* Y2Au3In5 (P-6m2): ML-r2SCAN meta-GGA plasma frequency 3.50 eV
* Cu3Co3S8 (R-3m): ML-r2SCAN meta-GGA plasma frequency 2.32 eV
* K3Au3Tl2 (Cmcm): ML-r2SCAN meta-GGA plasma frequency 2.30 eV
* Sr2Co3Ge2 (Pmma): ML-r2SCAN meta-GGA plasma frequency 1.93 eV
* Ti2PtIn (P4/mmm): ML-r2SCAN meta-GGA plasma frequency 4.07 eV
* Ba3CaFe2Tc2O12 (P4/mmm): ML-r2SCAN+U plasma frequency 1.56 eV
* Co4PdSb12 (Im-3): ML-r2SCAN, from the Fermi surface mean plasma frequency 2.47 eV
* Sr2Rh2Ge (C2/c): ML-r2SCAN meta-GGA plasma frequency 2.43 eV
* AsLi2GeS4 (I-42m): ML-r2SCAN meta-GGA plasma frequency 2.37 eV
* Pd9Ga2Bi (P4/mmm): ML-r2SCAN meta-GGA plasma frequency 3.07 eV
* Rh5Sn (C2/m): ML-r2SCAN meta-GGA plasma frequency 4.31 eV
* La2Fe2P2Mo (C2/m): ML-r2SCAN meta-GGA plasma frequency 1.69 eV
* Nb2Si3PdPt4 (R-3m): ML-r2SCAN+rVV10 plasma frequency 3.35 eV
* SrCa2Mg2Ni4Pt (R3m): ML-r2SCAN meta-GGA plasma frequency 3.43 eV
* FeCo7Sb6Pd3 (Im-3m): ML-r2SCAN meta-GGA plasma frequency 2.97 eV
* Sr2PtSn3 (Fmmm): ML-r2SCAN meta-GGA plasma frequency 2.94 eV
* Zr6Al7Ge9Te8S3 (Cmm2): ML-r2SCAN meta-GGA plasma frequency 2.23 eV
* La9Al28Cr14BiSb3Rh11 (C2): ML-r2SCAN meta-GGA plasma frequency 1.38 eV
* VMo3P2 (Immm): ML-r2SCAN meta-GGA plasma frequency 4.07 eV
* Y2Al3Ge (R-3m): ML-r2SCAN meta-GGA plasma frequency 4.05 eV
* MnZn12GaNi3Pt15 (Cmm2): ML-r2SCAN meta-GGA plasma frequency 4.17 eV
* Zr9Ru (P4/m): ML-r2SCAN meta-GGA plasma frequency 3.52 eV
* SrPd5Ag2 (Immm): ML-r2SCAN meta-GGA plasma frequency 4.00 eV
* YCu2Sn2 (P4/nmm): ML-r2SCAN meta-GGA plasma frequency 4.64 eV